Estimates for ideal, clean interfaces

Within ML-estimated r²SCAN+rVV10, Pm-3m BaNbO3(110) on Pnma PdSi(101) is found to have a work of separation W_sep of 1.2 J/m2. a film of SrSn (010) (Cmcm) on ThIr5 (10-10) (P6/mmm) was studied in ML-estimated r²SCAN+rVV10, where its work of separation W_sep equals 2.4 J/m2. a film of Pd (111) (Fm-3m) on Ca3VN3 (010) (Cmcm) was studied in ML-estimated r²SCAN+rVV10 (remark: this method failed a lab check: work of separation), where its work of separation W_sep equals 1.9 J/m2. Within ML-estimated r²SCAN+rVV10, Cmce Ba5Sb4(100) on F-43m CdTe(100) is found to have a work of separation W_sep of 1.4 J/m2. Y(0001) on Mo-ended Mo3Si(110) (A15 structure) was studied in ML-estimated r²SCAN+rVV10 (remark: this method has passed no lab check, and failed one on pairs that react), where its work of separation W_sep equals 3.5 J/m2. Within ML-estimated r²SCAN+rVV10, a film of KZnF3 (110) (Pm-3m) on BaZrN2 (001) (P4/nmm) is found to have a work of separation W_sep of 0.7 J/m2. Within ML-estimated r²SCAN+rVV10, a film of Zr5Te6 (10-10) (P-3m1) on Pt2Te3 (0001) (R-3m) is found to have a work of separation W_sep of 0.4 J/m2. Within ML-estimated r²SCAN+rVV10, Pnma Ni2Si(101) on Cmc21 Ag5SbS4(110) (remark: this method failed a lab check: work of separation) is found to have a work of separation W_sep of 1.9 J/m2. Within ML-estimated r²SCAN+rVV10, Pb (001) deposited on Ca-terminated CaSnO3 (010) (orthorhombic perovskite structure) (remark: this method failed a lab check: a work of adhesion's change between two substrates) is found to have a work of separation W_sep of 0.4 J/m2. Within ML-estimated r²SCAN+rVV10, Fd-3m ZnGa2O4(100) on Pa-3 RuS2(100) is found to have a work of separation W_sep of 1.6 J/m2.